Throughout this document, values are a machine-learned model's estimates of what the named functional would produce, not calculations or measurements. Some random noise has been added.

As for the W(110)-on-MgO(001) interface carrying N at a coverage of 0.83 ML (remark: not checked against measurements), the relaxed separation work with ML-estimated r²SCAN comes out at 0.3 J/m2.
Within the ML-estimated r²SCAN approximation, the segregation energy (final minus initial energy as the dopant leaves the semiconductor interior for the best interface site) for Te at a site normally held by Si at the plane of contact between a-Sc₀.₉Al₀.₁O₁.₅ and Si(001) (remark: an idealized interface; a learned potential made the glass) takes the value -1.00 eV.
If you need the solute segregation energy (energy with the dopant at its preferred interface site less that with it in the semiconductor) for a single Nb interstitial placed at the TiAl-on-Si(001) interface (remark: an idealized interface), ML-estimated r²SCAN gives about -2.8 eV.
The attachment energy (one extra neutral interstitial joining a neutral cluster, positive if bound) for the Al interstitial trapped by a single In3V defect in α-Ge, according to ML-estimated HSE, is 2.67 eV.
For a system consisting of the Bi-Au pair (BiZn–AuZn) in zincblende ZnS (F4̄3m), the ML-estimated HSE binding energy (positive if they attract) (between neutral defects) is 3.5 eV.
Entry for interstitial W sitting between the Pt₇Cu film and the SiGe(110) surface (remark: an idealized interface): ML-estimated r²SCAN best-site segregation energy = about -2.4 eV.
With the ML-estimated r²SCAN+rVV10 functional, the work of separation (relaxed separated slabs minus the joined interface, per unit area, with the impurity on its preferred side) for Cu(001) on 4H-type SiC(112̄0) with H at a dose of 1.3e15 cm^-2 where the two meet (remark: this method failed its lab check) works out to 0.7 J/m2.
With exchange and correlation described by ML-estimated r²SCAN, the interface segregation energy (lowest-energy interface site minus semiconductor bulk site) for an extra Cl atom between lattice sites at the buried interface of TiAl (L10)-covered Si(111) (remark: an idealized interface) is -3.5 eV.
The ML-estimated r²SCAN data give the work of separation after relaxation for the Be(0001)/MoB₂(101̄4) boundary decorated with 2.9 Ti atoms per square nanometre (remark: not checked against measurements) as 1.77 J/m2.
Entry for the Al₃Sc(111)/Al-terminated V₂AlC(0001) interface after the addition of F at 11.8 atoms per nm² (remark: not checked against measurements): ML-estimated r²SCAN interfacial work of separation = about 0.8 J/m2.
With exchange and correlation described by ML-estimated HSE, the pairing energy (neutral pair from neutral constituents, energy cost of separating the pair) for a substitutional carbon impurity at the sulfur site paired with a sulfur self-interstitial in cubic ZnS is 3.2 eV.
If ML-estimated HSE is used for the Si_S-Ti_W associate in 2H-tungsten disulphide, the resulting binding energy (isolated defects minus complex) for neutral defects is 0.31 eV.
Q: What is the ML-estimated r²SCAN minimum segregation energy (interface minus semiconductor interior, at the most favourable site) for one P atom in place of a host Si atom at the interface that SiGe(001) forms with Ti₂Pd₃ (remark: an idealized interface)? A: -1.13 eV.
The ML-estimated HSE binding energy for a vacant Mo site paired with an added Hf atom on top of the layer at nearest-neighbour distance in 1L MoTe₂ (remark: all defects neutral) is 4.36 eV.
If ML-estimated r²SCAN+rVV10 is used for Rh(111)/Sr₂TiO₄(001) with 11.3 atoms of B per square nanometre between film and substrate (remark: this method failed a lab check: a work of adhesion's change between two substrates), the resulting relaxed work of separation is 3.0 J/m2.
Q: What is the ML-estimated r²SCAN segregation energy (best interface site versus semiconductor bulk, negative values favour pile-up) for a single W interstitial at the Ge(001) face beneath a layer of Eu (remark: an idealized interface)? A: -4.2 eV.
The ML-estimated HSE result for the binding energy E$_{b}$ (neutral defects, positive means attraction) of As on O's site next to interstitial Mn in monoclinic HfO2 (P21/c) is 3.1 eV.
The ML-estimated HSE binding energy E_b for neutral defects (> 0 is attractive) for the C–vacancy complex (C_Si–Vac_Ge) in zinc-blende Si0.5Ge0.5 (an ordered alloy) is about -0.55 eV.
